Values estimated by a neural network for known or invented materials:

Calculations on Cr4Ge2O9Br2 (P1) with ML-r2SCAN+U+rVV10 yield a K$_{0}$ of 59 GPa.
Calculations on Mg$_{4}$Mn$_{3}$Ag$_{3}$PdPt$_{19}$ (Pmm2) with ML-DFT (r2SCAN) yield a K$_{0}$ of 190 GPa.
With ML-r2SCAN+rVV10, we obtain for Cu$_{2}$Ge$_{2}$Te$_{3}$ (P6$_{3}$/mmc) a K$_{0}$ of 62 GPa.
With ML-DFT (PBEsol), we obtain for Dy$_{4}$Zr$_{7}$ScC$_{5}$N$_{6}$ (P3m1) a K$_{0}$ of 209 GPa.